Estimates, from a fitted model

# ML-estimated volume per atom [Å³]; ML-estimated Young's modulus [GPa]; ML-estimated heat of formation [eV/atom]; ML-estimated total thermal conductivity [W/(m K)]
K6NiS4: 29.5 27 -1.1 1.33
Ca3Si4P6: 20.9 100 -0.79 7.3
Nb2FeS4: 17.03 140 -1.1 3.01
Be4Ge2S7(SH)2: 17.66 64 -0.75 5.3
Lu2InSi2: 20.3 120 -0.67 19.1
Ba2MnV2HSe9: 25.3 34 -1.1 0.70
GeAl3SbTe7: 31.3 37 -0.41 0.72
orthorhombic AgSnRhO4 (Imma, No. 74): 12.55 120 -1.2 4.08
Na2HfMo3O12: 13.13 74 -2.4 2.26
Sr2Eu3Mn2Cu2O12: 12.00 170 -2.6 2.70
Sr2HNi3O6: 11.71 130 -1.9 3.24
C2/m Cl6Cs3Cu8: 23.8 26 -1.0 0.68
TiHg2Au: 18.50 90 -0.18 18.1
AlCr3Si2: 12.54 240 -0.28 5.5
K3Li3Fe2F12: 13.57 55 -3.0 2.30
KPPdS4: 25.7 22 -0.74 1.83